| Formula | Space group | System | Functional | Remark | Result |
|---|---|---|---|---|---|
| rhombohedral Mo₄LiN₅ | R3m, no. 160 | neutral N-site vacancy, N-rich | ML-PBEsol | - | defect formation energy 1.41 eV |
| scandium(0001) bonded to rock salt-structured tantalum carbide (001) | - | - | ML-r2SCAN+rVV10 | this method failed a lab check | work of separation 3.35 J/m² |
| Li(110) on LaScO3(001) (orthorhombic perovskite structure) | - | - | ML-r2SCAN+rVV10 | this method failed a lab check | work of separation 1.24 J/m² |
| tantalum(110) bonded to monoclinic tungsten trioxide-structured tungsten trioxide (010) | - | - | ML-r2SCAN+rVV10 | this method failed a lab check | work of separation 2.75 J/m² |
| β-Al₀.₂₅Ga₁.₇₅O₃/β-In₀.₅Ga₁.₅O₃ heterojunction grown on β-Al₀.₂₅Ga₁.₇₅O₃(010) | - | - | an ML model of a dielectric-dependent hybrid+SOC | this method failed a lab check | electron barrier from the first layer into the second -0.78 eV |
| tetragonal Ti₇Hf₂₄PbO₆₄ | P-42m, no. 111 | - | ML-r2SCAN | - | predicted band gap 3.18 eV |
| holmium nitride (100) on a MgAl₂Se₄(0001) substrate, fit 2 | - | - | ML-r2SCAN+rVV10 with HSE06 band edges | 4f levels left out | valence offset (film less substrate) 1.49 eV |
| cubic ordered Zn₀.₅Cd₀.₅O | Fd-3m, no. 227 | - | an ML model of an optimally tuned hybrid with spin-orbit coupling | - | predicted band gap 1.94 eV |